Values estimated by a neural network for possibly hypothetical materials (not calculations)

We ran ML-r2SCAN+rVV10 on SnO monolayer supported on ZrC (100) and found that its Wad (unrelaxed) is 0.57 J/m².
We ran ML-r²SCAN on ScGa2 on GaN(000-1) and found that its interface energy is 0.59 J/m².
We ran ML-HSE06 on the AlSi3N5(100) surface in Cmc21 (from the bulk band edges) and found that its ionization potential is 7.11 eV.
We ran ML-r2SCAN+rVV10 on amorphous Si–Zr–O–N (33 at.% Si, 5.4 at.% Zr, 31.4 at.% O and 30.2 at.% N) (remark: a learned potential made the glass) and found that its mass per unit volume is 3.14 g/cm3.
When an amorphous SiO2/HfO2 gate stack with 10.9×10¹⁴ cations/cm² in its NbO_x dipole layer is calculated with ML-r²SCAN (remark: a learned potential made the glass; this method failed a lab check; the HfO2 is largely crystalline), the threshold voltage shift is -0.238 V.
When the Ti4Fe2RhSn(01-12) surface in R-3m is calculated with ML-r²SCAN, the vacuum work function is 3.91 eV.
When a film of Rb2PtC2 (10-10) (P-3m1) on CuGaS2 (110) (I-42d) is calculated with ML-r2SCAN+rVV10 (remark: this method failed a lab check), the work of separation (WoS) is 0.34 J/m².
When PbZnO3 in R-3 is calculated with ML-HSE06, the predicted bandgap is 1.40 eV.
When NaBaZnAlO4 in P4/nbm is calculated with ML-r2SCAN+rVV10, the incompressibility is 99 GPa.
We ran ML-r2SCAN+U, with HSE06's ε∞ on NpTaO6 in Pc and found that its static dielectric constant κ is 28.6.
We ran ML-HSE06 on HoNiTeSe in P3m1 (remark: 4f levels left out) and found that its predicted bandgap is 0.04 eV.
We ran ML-r2SCAN+U on SrMnO2 in Pmmn (remark: without LO-TO splitting) and found that its highest phonon wavenumber at q = 0 (without LO–TO splitting) is 502 cm-1.